Task: estimate the ML-r2SCAN+rVV10 with HSE06 band edges result for CoAl(110)/MgF2(101).
Answer: Schottky barrier to the conduction band 3.13 eV

Q: What does ML-r2SCAN+rVV10 with HSE06 band edges give for Nb(110)/ThO2(110)?
A: The Schottky barrier to the conduction band is 1.92 eV.

Task: estimate the ML-r2SCAN+rVV10 with HSE06 band edges result for Ag(111)/Al-terminated LiAlO2(101).
Answer: Schottky barrier to the conduction band 3.32 eV

Q: What does ML-r2SCAN+rVV10 with HSE06 band edges give for CoAl(110)/Y2O3(110)?
A: The Schottky barrier to the conduction band is 2.26 eV.

Task: estimate the ML-r2SCAN+rVV10 with HSE06 band edges result for Tl(0001)/LiTaO3(11−20).
Answer: Schottky barrier to the conduction band 0.88 eV

Task: estimate the ML-r2SCAN+rVV10 with HSE06 band edges result for TiAl(101) on Na2O(111) (antifluorite structure).
Answer: Schottky barrier to the conduction band 2.38 eV

Task: estimate the ML-r2SCAN+rVV10 with HSE06 band edges result for Os(0001) on Sn-ended CaSnO3(010) (orthorhombic perovskite structure).
Answer: Schottky barrier to the conduction band 1.54 eV

Task: estimate the ML-r2SCAN+rVV10 with HSE06 band edges result for Os(0001)/NaCl(001).
Answer: Schottky barrier to the conduction band 3.31 eV

Q: What does ML-r2SCAN+rVV10 with HSE06 band edges give for Os(0001)/MgAl2O4(001)?
A: The Schottky barrier to the conduction band is 3.67 eV.

Q: What does ML-r2SCAN+rVV10 with HSE06 band edges give for Au(001)/CaZrO3(001)?
A: The Schottky barrier to the conduction band is 2.58 eV.

Task: estimate the ML-r2SCAN+rVV10 with HSE06 band edges result for Cu(001)/LaOCl(001).
Answer: Schottky barrier to the conduction band 1.57 eV

Task: estimate the ML-r2SCAN+rVV10 with HSE06 band edges result for Ni(001)/Ta2O5(111).
Answer: Schottky barrier to the conduction band 1.11 eV